compound	space group	theory	formation energy [eV per atom]
Sn2Pd8P	P4/mmm, No. 123	ML-DFT (r2SCAN)	-0.5